crystal & space group & case & theory & remark & result \\
\hline
K$_{2}$SrNp$_{2}$Tc$_{4}$Cl$_{18}$ & R$\bar{3}$ & for T = 300 K & ML-r2SCAN & - & isotopically pure lattice thermal conductivity 0.4 W/(m K) \\
Ba$_{2}$XeO$_{6}$ & Fm$\bar{3}$m & - & ML-r2SCAN & - & mean lattice thermal conductivity with one isotope of each element at 300 K by the Boltzmann equation in r2SCAN 2.3 W/(m K) \\
a-SiO$_{2}$ with a C$_{3}$Co metal gate & - & - & ML-r2SCAN & a learned potential made the glass & unrelaxed work of separation 0.6 J/m² \\
WMoS$_{4}$ & Cmm2 & (201) facet, from the bulk band edges & ML-r²SCAN+rVV10 & - & ionization energy 5.4 eV \\